Values estimated by a neural network for real and hypothetical materials:

ML-DFT-HSE06 gives a (100)-oriented surface of NiGa4O7 in #15 (from the bulk band edges) an ionization energy of 8.22 eV. ML-r2SCAN+rVV10 predicts that amorphous Zr48Ca31Sc14B7 oxide (remark: a learned potential made the glass) has a density of 4.32 g/cm³. ML-r2SCAN+rVV10 with HSE06 band edges gives the Se(As) defect in lanthanum diarsenide (LaAs2) in #14 (remark: further charges may be stable) a transition level above valence band (+1/0) of 0.25 eV. ML-DD-RSH-CAM gives the Va(O) defect in boron oxyfluoride (BOF) in #166 (remark: further charges may be stable) a transition level above valence band (+1/0) of 5.56 eV. ML-DFT-r2SCAN predicts that K2NaF3 in #164 has a bulk modulus of 37.9 GPa. ML-r2SCAN, quasi-harmonic to first order gives Hf4Te3 in #139 a mean linear thermal expansion at 300 K by r2SCAN of 11.2 10⁻⁶/K. ML-DFT-HSE06 gives TiTa4S8 in #194 an estimated band gap of 0.00 eV. ML-r2SCAN+rVV10 with HSE06 band edges gives a film of Pmn2_1 Cu2MgSiSe4(110) on P-4m2 InGaAs2(001) [zincblende (100)] a valence offset (film less substrate) of -0.87 eV. ML-DFT-r2SCAN predicts that a neutral Al vacancy in AlHf3N4 in Pm-3m (Al-rich) has a formation energy of -0.78 eV. ML-DFT-r2SCAN gives crystalline TiC on an a-SiO2 substrate (remark: a learned potential made the glass; this method failed a lab check) an effective work function of 4.65 eV. ML-r2SCAN+rVV10 gives Cr7CuBi8B8Te48P8 in #2 an estimated band gap of 0.00 eV. ML-PBEsol+SOC gives Ba5Al5Sn in #187 a phonon-limited resistivity at 300 K of 83 μΩ cm. ML-r2SCAN and HSE06 predicts that BaCdAs2O7 in #2 has an electronic permittivity of 3.09. ML-r2SCAN+rVV10, without spin-orbit coupling, over all directions gives Ag2GeTe2Se in #36 an electron effective mass of 0.092 electron masses. ML-DFT-r2SCAN predicts that YAu2 in #191 has a phonon-limited resistivity at 300 K of 19.9 μΩ cm. ML-r2SCAN+rVV10 gives YBr2Cl in #5 a hole mass of 1.93 m_e. ML-r2SCAN+rVV10 with HSE06 band edges gives the Pm-3m TbMg(100)/P4_2/mnm GeO2(110) contact (remark: this method failed a lab check; 4f levels left out) an electron barrier of -0.06 eV. ML-DFT-r2SCAN gives V3RuSi8 in #123 a formation energy of -0.42 eV per atom. ML-DFT-r2SCAN gives Al2TcIr in #225 a bulk modulus of 225 GPa. ML-r2SCAN with HSE06 band edges predicts that the N(O) defect in Bi2(SO3)3 in #62 (defect formation energy minimized over growth conditions) (remark: further charges may be stable) has a formation energy with Fermi level in mid gap of 2.47 eV. ML-r2SCAN+rVV10 gives P4/mbm Ta3B2(110)/P-3m1 SrZn2As2(10-11) (remark: this method failed a lab check) a work of separation of 2.20 J/m². ML-DFT-r2SCAN gives a (22-1)-oriented surface of KScGe2O6 in #15 a surface energy of 0.95 J/m². ML-DFT-r2SCAN predicts that a (10-1)-oriented surface of RbTiInFeCoAu in #2 has a surface energy of 0.44 J/m². ML-DFT-r2SCAN gives RhW8 in #139 a plasma frequency of 5.34 eV. ML-r2SCAN+rVV10 with HSE06 band edges predicts that a film of R-3m Bi2Se3(0001) on Fd-3m Ge(110) has a valence offset (film less substrate) of -0.83 eV. ML-r2SCAN+rVV10 gives Ca8P5Se in #82 a bulk modulus of 53 GPa. ML-DFT-r2SCAN predicts that a (041)-oriented surface of ScRu2B3 in #63 has a work function of 4.33 eV. ML-r2SCAN+rVV10 with HSE06 band edges predicts that NaCl(001) covered by Rh(001) has an electron barrier of 2.67 eV. ML-DFT-PBEsol gives a (101)-oriented surface of CaPd6Bi in #44 a work function of 4.09 eV. ML-DFT-r2SCAN predicts that a (11-20)-oriented surface of LiNiAlH6 in #150 has a surface energy of 0.46 J/m². ML-r2SCAN+rVV10 predicts that KInZrCl6 in P-31c (remark: without LO-TO splitting) has a highest zone-center phonon of 308 cm⁻¹. ML-DFT-r2SCAN predicts that a (101)-oriented surface of Na4NF in #88 has a surface energy of 0.37 J/m².